Estimates, from a fitted model

For each compound: ML-estimated thermal conductivity k [W/(m K)]; ML-estimated volume per atom [Å³ per atom]; ML-estimated formation enthalpy [eV/atom]; ML-estimated bulk modulus [GPa]
LiLuW₂O₈, 3.1 11.8 -2.67 121
B3Cs6O9Yb, 1.4 20 -2.54 40.6
VS3, 3.8 17.8 -0.83 42.7
K₄P₄In₃HgSb, 1.2 29 -0.46 31.7
NiSn2As3, 19 21 -0.20 85
RbTl2Br3, 0.35 36 -1.23 15.2
Cd₀.₆Co₀.₄Te, 1.7 29 -0.32 40.9
CuCo₀.₄₃Sn₁.₅₇S₄, 1.0 20 -0.52 67
CoCrS₂, 3.1 14.9 -0.72 88
HfLaTe₃, 3.4 29 -1.37 60
CrS₂, 13 16.6 -0.76 59
Gd₂Yb₂Lu₂Si₆O₂₁, 4.1 12.7 -3.53 152
BiSbS₃, 0.79 25 -0.31 34.2
CaDy₂SrO₅, 1.6 14.6 -3.60 119
Tb₆SrTe₂, 2.6 31 -0.82 46.6
FeSbTi, 12 17.6 -0.45 114
LaGaN3, 5.5 13.0 -0.79 139
MgRbH₃, 4.8 14.4 -0.35 32.0
Bi2CuSe4, 0.59 26 -0.32 44.0
Sc₅Si₂Te₂, 2.3 21 -1.11 79
Ce₃N₄, 4.6 15.7 -1.65 132
Li0.8Cs0.2I, 0.63 34 -1.50 15.0
BaMn4BiOF12, 1.2 13.8 -2.93 73
SRuSn, 7.4 18.0 -0.43 126
La₂LiF₇, 2.9 13.1 -4.19 80
ZrGa₀.₅Ge₀.₅, 15 19.1 -0.84 116
Bi1.85N0.15O3, 1.0 16.4 -1.15 56
Sb4Se3, 0.9 28 -0.18 43.3
Mg3Si2Te6, 1.9 29 -0.66 31.1
AsNO, 12 14.9 -0.47 39.4
Al₀.₄₄Ga₀.₅₆N, 39 11.0 -1.15 205
SmHoO₃, 2.1 14.3 -3.85 153